Every entry in this file is a machine-learned estimate of what the listed functional would return, not a calculated or measured result. Some random noise has been added.

Based on ML-HSE06, the pair binding strength (energy by which the neutral pair lies below its separate neutral constituents) for the Bi_Hf substitutional defect as a nearest neighbour of interstitial H in monoclinic HfO2 is estimated at about 1.8 eV.
Density functional theory with ML-HSE06 puts the pair stabilization energy (energy saved by combining two neutral defects into a neutral complex) for a single Bi atom replacing Si immediately neighbouring the N_Si substitutional defect in Si at 1.9 eV.
The work of separation after relaxation that ML-r2SCAN+rVV10 assigns to the W(110)/orthorhombic perovskite-type CaZrO3(001) interface with 6.5e14 Cl atoms per square centimetre (remark: this method failed a lab check: a work of adhesion's change between two substrates) is 0.4 J/m2.
With the ML-r2SCAN functional, the bulk-to-interface segregation energy for an extra Ru atom between lattice sites located at the Si(110)/SrSi boundary (remark: an idealized interface) works out to -1.90 eV.
Turning to the Y-on-Si substitution as a nearest neighbour of Hf on a host lattice site in silicon (remark: all defects neutral), the ML-HSE06 pair binding energy amounts to about 2.6 eV.
Property: pairwise binding energy; system: the nearest-neighbour pair of the Pd_i defect and Sb substituting for Ge in rutile GeO2 (remark: all defects neutral); ML-HSE06 value: -0.3 eV.
The value we adopt for the ML-HSE06 neutral-pair binding energy (positive when the pair is more stable than its separate neutral parts) of a pair of adjacent defects in α-quartz SiO2 comprising one As atom in place of a host O atom and a single Br atom replacing O is about 3.9 eV.
System: the defect in germanium made by adding interstitial N to a vacancy with one Te on neighbouring lattice sites; functional: ML-HSE06; neutral-interstitial binding energy: 3.22 eV.
The value we adopt for the ML-r2SCAN+rVV10 relaxed work of separation (cost per unit area of detaching the film, with the impurity on the more favourable face) of Os(0001) deposited over S impurities at 1.3e15 cm⁻² on β-YF3-type YF3(001) (remark: this method failed a lab check: a work of adhesion's change between two substrates) is 0.48 J/m2.
This section concerns Al on a host lattice site placed at the TiSi2 (C54)-on-Ge(001) interface (remark: an idealized interface), whose interfacial dopant segregation energy in ML-r2SCAN is -0.7 eV.
Density functional theory with ML-HSE06 puts the pair stabilization energy (energy saved by combining two neutral defects into a neutral complex) for the V_Ga defect directly beside the Ta_Ga substitutional defect in GaSb at 1.1 eV.
The value we adopt for the ML-HSE06 vacancy-dopant cluster binding energy (amount by which the neutral cluster lies below all its isolated neutral parts) of the In2NV complex in Ge is 3.4 eV.
ML-r2SCAN+rVV10 relaxed work of separation (cost per unit area of detaching the film, with the impurity on the more favourable face) for Co(0001) on ScPO4(100) (zircon structure) with 11.8 F atoms per square nanometre trapped beneath the film (remark: this method failed a lab check: a work of adhesion's change between two substrates): about 0.1 J/m².
[ML-HSE06] The trap binding energy (last interstitial only, all species neutral, positive if trapped) for the complex formed when an extra N atom between lattice sites joins a complex of one vacancy and four As on adjoining lattice sites in germanium is 0.16 eV.
Q: What is the ML-r2SCAN interface segregation energy for the NiSi2/SiGe(001) interface with an interstitial Ti atom (remark: an idealized interface)? A: -2.54 eV.
For the pair stabilization energy (energy saved by combining two neutral defects into a neutral complex) for Cd substituting for Ge with a single Si vacancy as its nearest neighbour in SiGe, ordered as zinc blende (the real alloy is random), the ML-HSE06 value is 2.20 eV.
Within the ML-r2SCAN+rVV10 approximation, the work of adhesion (energy per area to part the interface into relaxed surfaces, leaving the impurity where the energy is lower) for the Pb(111)/B-ended ZrB2(0001) (aluminium diboride structure) boundary decorated with 2.6e14 atoms/cm² of B (remark: this method has passed no lab check, and failed one on pairs that react) takes the value 1.34 J/m².
For the bulk-to-interface segregation energy of the As_Si substitutional defect at the interface of Pt2Si on SiGe(110) (remark: an idealized interface), ML-r2SCAN yields -0.7 eV.
